# Predictions of a model fitted to DFT for real and hypothetical materials (not simulated directly)

Sn5P12S5 in P21, interstitial H, in the growth that favours it most by ML-r2SCAN+rVV10 with HSE06 band edges (remark: further charges may be stable) → formation energy with Fermi level in mid gap 0.93 eV